Surrogate-model predictions

Calculations on cubic RbAu(110) with a B2 HoRh(111) overlayer with surrogate r²SCAN+rVV10 (remark: this method failed a lab check: work of separation) yield an ideal work of separation of 1.4 J m⁻².
With surrogate r²SCAN+rVV10, we obtain for tetragonal ZrO2(100) with an orthorhombic BiVO4(010) overlayer an ideal work of separation of 1.19 J m⁻².
With surrogate r²SCAN+rVV10, we obtain for NaCl-type ThGe(100) with a fcc Au(100) overlayer an ideal work of separation of 2.42 J m⁻².
Calculations on L10 MnPt(110) with a monoclinic Pt3Si(110) overlayer with surrogate r²SCAN+rVV10 yield an ideal work of separation of 3.6 J m⁻².
Calculations on Fm-3m Cu(110) on Cmcm FeAl6(100) with surrogate r²SCAN+rVV10 yield an ideal work of separation of 3.41 J m⁻².
Calculations on P-6m2 NbN(10-12) on Fd-3m Ti2C(100) with surrogate r²SCAN+rVV10 yield an ideal work of separation of 4.19 J m⁻².
Calculations on I4/m Ti5Se4(100) on P21/m TiS3(10-1) with surrogate r²SCAN+rVV10 (remark: this method failed a lab check: work of separation) yield an ideal work of separation of 0.76 J m⁻².
Calculations on rhombohedral RbTmS2(0001) with a cubic LaS(100) overlayer with surrogate r²SCAN+rVV10 (remark: this method failed a lab check: work of separation) yield an ideal work of separation of 0.21 J m⁻².
Calculations on I4/mcm Ta2Ni(211) on P63/mmc Ti(0001) with surrogate r²SCAN+rVV10 yield an ideal work of separation of 4.81 J m⁻².
Calculations on orthorhombic BaPdS2(110) with a cubic YNiBi(110) overlayer with surrogate r²SCAN+rVV10 yield an ideal work of separation of 1.4 J m⁻².
Calculations on Al(001) on Ti2N(111) (anti-rutile structure) with surrogate r²SCAN+rVV10 (remark: this method has passed no lab check, and failed one on pairs that react) yield an ideal work of separation of 2.83 J m⁻².
Calculations on tetragonal CaMoO4(112) with a hexagonal Zn(0001) overlayer with surrogate r²SCAN+rVV10 (remark: this method failed a lab check: work of separation) yield an ideal work of separation of 0.46 J m⁻².